ML-r2SCAN with HSE06 band edges gives lithium on the beryllium site (LiBe) in BeCN$_{2}$ (I$\bar{4}$2d) (remark: further charges may be stable) a charge-state transition level (-1/0) referenced to the VBM of 1.27 eV.
ML-r2SCAN with HSE06 band edges predicts that bromine on the sulfur site (BrS) in lisiguangite (BiCuPtS$_{3}$) (remark: further charges may be stable) has a charge-state transition level (-1/0) referenced to the VBM of 1.20 eV.